Estimates, from a fitted model

compound | ML-estimated lattice parameter [Å]
Li2Cu2O3 (I41/amd, no. 141), 5.626
Eu0.4Sr0.6ZnAsF (P4/nmm, no. 129), 4.217
CuNiSn (I41md, no. 109), 4.773
CuSbTeBi (P4/nmm, no. 129), 4.391
Mo0.14O2V0.86 (P42/mnm, no. 136), 4.926
Mg3.35Pr0.33Nd0.33Bi3 (I-43d, no. 220), 8.55
NaGa3S5 (R32, no. 155), 7.73
Cd2Hg2OF6 (Fd-3m, no. 227), 9.24
P6/mmm DyPIr4, 6.142
Cd(BO2)2 (Fd-3m, no. 227), 9.09
Ni0.8Au0.2 (Fm-3m, no. 225), 4.028
Sc0.39Ti0.61Al3 (Pm-3m, no. 221), 4.036
R3 YVZn2O6, 7.02
LaSi3Pd2 (P6/mmm, no. 191), 6.267
I4/mcm Rb3CaH5, 6.89
Ca4Ge6Mn6Cl2O21 (P63/m, no. 176), 8.63
MoS0.34Se1.66 (P63/mmc, no. 194), 3.236
Cu2.1Zn1.04Ge0.4416Sn0.0384Si0.48Se4 (I-4, no. 82), 5.649
Na0.5Ag0.5Te2 (I4/mmm, no. 139), 6.62
R-3m GdNi1.05Fe1.95, 5.264
I4/mmm DyNi2Ge2, 4.023
TiBa (P63/mmc, no. 194), 4.227
Al5Ba5In (P-6m2, no. 187), 6.298
BaGa2Al9 (P6/mmm, no. 191), 6.74